## Hf0.8Ga0.13Nb0.07O1.97 glass
ML-r2SCAN results
remark: a learned potential made the glass
dielectric constant κ (static): 18.7

## Na4Li2Mg3Mo3O12 (P1)
ML-r2SCAN+U results
hole effective mass: 6.8 mₑ

## Zr8Ag7Te3S2 (P-6m2)
ML-r2SCAN+rVV10 results
bulk modulus K: 108 GPa

## Pd8Al (I4/mmm)
ML-OFR2 results
estimated band gap Eg: 0.00 eV

## SrPdZn3 (Cmcm)
ML-r2SCAN results
ΔHf: -0.40 eV/atom

## Ag2In2SSe3 (C2), substitutional Sr impurity at the Ag site
ML-HSE06 results
remark: further charges may be stable
E(+/0) - E_VBM: 1.09 eV

## In7AlAs8 (F-43m), Mg on In's site
ML-r2SCAN+rVV10 with HSE06 band edges results
remark: further charges may be stable
E(0/−) - E_VBM: 0.04 eV

## As2Se3 (arsenic triselenide) (P21/c), substitutional Te impurity at the As site
ML-r2SCAN+rVV10 with HSE06 band edges results
remark: further charges may be stable
E(+/0) - E_VBM: 1.12 eV

## EuRu3 (P63/mmc)
ML-r2SCAN, from the Fermi surface results
mean plasma frequency: 3.69 eV

## Mg5Se4S (R3m), neutral S vacancy defect, S-rich
ML-r2SCAN results
E_form: 4.81 eV

## SrAl2Se4 (C2/c)
ML-r2SCAN results
ΔHf: -1.44 eV/atom

## tetragonal V5Si3(100) on tetragonal TlAlF4(001)
ML-r2SCAN+rVV10 with HSE06 band edges results
remark: this method failed a lab check
Ec − EF at the interface: 1.01 eV

## K5I7 (P-1)
ML-r2SCAN results
hole effective mass: 4.1 mₑ

## BaLaSbO5 (Pna21), neutral O vacancy defect, O-rich
ML-HSE06 results
E_form: 3.29 eV

## TiN contact on 4H-SiC(000-1)
ML-r2SCAN results
interfacial energy σ: 1.19 J m⁻²

## Zr2TiC3 (P-3m1)
ML-r2SCAN results
intrinsic resistivity at 300 K: 17.2 micro-ohm cm

## amorphous N44B28Ca15Zr13 oxide
ML-r2SCAN+rVV10 results
remark: a learned potential made the glass
density (d): 3.36 g/cm^3

## Pt3Sn (Cmcm), Pt vacancy migration, path: the easiest
ML-r2SCAN on a learned potential's paths results
barrier height for migration: 1.13 eV

## C12H8CdCl2N2(10-1) surface (C2/c)
ML-r2SCAN+rVV10 results
surface energy: 0.17 J m⁻²

## Ba7Bi4O (C2/m), interstitial H atom
an ML model of the study of a defect (r2SCAN+rVV10, against HSE06's band edges) results
remark: further charges may be stable
E_form (mid-gap Fermi level, growth conditions favoring the defect): 0.36 eV

## GaSb3(PO4)6(10-11) surface (R3), from the bulk band edges
ML-HSE06 results
valence band maximum below the vacuum level: 9.71 eV

## PrNiGa2(131) surface (Cmmm)
an ML model of the study of adsorption in HSE06 (starting from r2SCAN's structures) results
nitrogen adsorption energy calculated with the HSE06 hybrid functional: -0.64 eV

## Ti2ReB2 (P4/mbm)
ML-PBEsol results
G-modulus: 202 GPa

## MnFeBe2 (P4/mmm), neutral Mn vacancy defect, Mn-rich
ML-r2SCAN results
E_form: 2.26 eV

## Ir (iridium) (Fm-3m), dilute-limit Al incorporation
ML-r2SCAN results
enthalpy of solution from the pure element: -1.69 eV

## ReRh2B4 (C2/m)
ML-r2SCAN results
intrinsic resistivity at 300 K: 17.7 micro-ohm cm

## LiAgGa2S4 (I-4)
ML-r2SCAN results
estimated band gap Eg: 2.47 eV

## amorphous Si46Sb8Sn6Te40
ML-r2SCAN+rVV10 results
remark: a learned potential made the glass
E_form: 0.07 eV/atom

## CdZnS2 (Pmc21), substitutional Pm impurity at the Zn site
ML-HSE06 results
remark: further charges may be stable; 4f levels left out
E(+/0) - E_VBM: 2.63 eV

## junction between GaAs0.4375P0.5625 and In0.5Al0.5As grown on InAs0.5625P0.4375(001)
ML-HSE06 + SOC results
remark: this method failed a lab check
conduction band offset ΔEc (positive if lower in GaAs0.4375P0.5625): 0.18 eV

## Fe3Si on InGaAs2(001)
ML-r2SCAN results
interfacial energy σ: 1.96 J m⁻²

## C13H10Cl2FNbO (P-1)
ML-HSE06 results
estimated band gap Eg: 2.86 eV